ML-r2SCAN+rVV10 gives Pb15CoS24 (space group R-3, #148) a site magnetic moment (max.) of 1.90 μB.

ML-r²SCAN predicts that Ca2Mn4Zn5 (space group Fmmm, #69) has an ε_2 at 1.25 eV excluding the intraband (Drude) term of 29.7.

ML-r²SCAN predicts that MnGa2Zn6 (space group P-62m) has an energy by which FM order is favored over the best competing order of -10 meV per magnetic atom.

ML-r2SCAN+rVV10 gives PdSe2 (space group R-3m) an ε_2 at 5 eV excluding the intraband (Drude) term of 3.98.

ML-r²SCAN predicts that Sr4Mg8Zn3Ga4Pt3 (space group Pmn21, #31) has an ε_2 at 0.75 eV excluding the intraband (Drude) term of 55.

ML-r2SCAN+U predicts that Ra6Mn3CuSb5O22 (space group P-42m, #111) has a Debye sound velocity v_D of 3.28 km s⁻¹.

ML-r2SCAN shifted to the HSE06 gap + spin-orbit coupling gives Ca4BiSe2I (space group I4/mmm, #139) a threshold energy for direct absorption of 10 per micrometer of 2.55 eV.

ML-r2SCAN+rVV10 gives Al2H2Se (space group R-3m, #166) an electron effective mass in the ab plane of 0.47 m_0.

ML-HSE gives Li4HfGeO6 (space group C2, #5) an estimated E_g^dir (with SOC) of 5.97 eV.

ML-r²SCAN predicts that Y10Co3Ni27Pt (space group Cmmm, #65) has an rms band velocity at the Fermi level of 2.06 ×10⁵ m/s.

ML-r²SCAN gives CaSc2PtAu4 (space group Imm2, #44) a DOS at the Fermi level of 0.500 per eV per atom.

ML-r²SCAN predicts that YPtBi2 (space group P4/nmm, #129) has an ε_2 at 1 eV excluding the intraband (Drude) term of 36.8.

ML-r²SCAN predicts that V4InC2Si (space group P-6m2) has a stiffness matrix element C12 of 102 GPa.

ML-r2SCAN+U shifted to the HSE06 gap gives CuV2(As2O7)2 (space group P1, #1) a threshold energy for direct absorption of 10 per micrometer of 3.33 eV.

ML-r²SCAN predicts that Y3Rh9In3Bi2 (space group P4/mmm, #123) has a Poisson's ratio σ of 0.326.

ML-r²SCAN gives Ta6Fe18Ni6B2At3 (space group P3121, #152) a maximum spin moment within an atomic sphere of 2.74 μB.